Task: estimate the ML-r²SCAN result for Au$_{4}$Sb$_{3}$ (R$\bar{3}$m, No. 166).
Answer: K$_{0}$ 91 GPa

Task: estimate the ML-r2SCAN+rVV10 result for TlIn4SnTe7Se3 (P212121).
Answer: K$_{0}$ 21.5 GPa

Q: What does ML-r²SCAN give for GaZr$_{3}$ (Pm$\bar{3}$m, No. 221)?
A: The K$_{0}$ is 106 GPa.

Task: estimate the ML-r²SCAN result for NaAgTa$_{2}$O$_{6}$ (P2$_{1}$, No. 4).
Answer: K$_{0}$ 157 GPa

Q: What does ML-r²SCAN give for ordered HgAs$_{1.5}$P$_{0.5}$ (Pm, No. 6)?
A: The K$_{0}$ is 36.1 GPa.

Q: What does ML-r²SCAN give for BiCu$_{2}$AlS$_{4}$ (I$\bar{4}$2m, No. 121)?
A: The K$_{0}$ is 69 GPa.

Task: estimate the ML-r²SCAN result for PdCrCuTe4 (Cm).
Answer: K$_{0}$ 52 GPa

Q: What does ML-r²SCAN give for Ca$_{3}$ThGe$_{64}$Pt (I4/mmm, No. 139)?
A: The K$_{0}$ is 69 GPa.

Q: What does ML-r²SCAN give for Pd$_{3}$BiAs (Immm, No. 71)?
A: The K$_{0}$ is 118 GPa.

Task: estimate the ML-r2SCAN+rVV10 result for Co$_{13}$Te (Cmcm, No. 63).
Answer: K$_{0}$ 137 GPa

Q: What does ML-r2SCAN+rVV10 give for Ca$_{2}$PbGeTe$_{4}$ (P4/mmm, No. 123)?
A: The K$_{0}$ is 44.9 GPa.

Q: What does ML-r²SCAN give for La$_{2}$FeGa$_{3}$ (R$\bar{3}$m, No. 166)?
A: The K$_{0}$ is 70 GPa.